Predictions of a model fitted to DFT for real and hypothetical materials

crystal  functional  remark  gate threshold voltage shift [V]
stack with a mixed oxide of promethium (75%) and tin (25%) between amorphous SiO2 and amorphous HfO2  ML-DFT-r2SCAN  a learned potential made the glass; this method failed a lab check; the HfO2 is largely crystalline  -0.44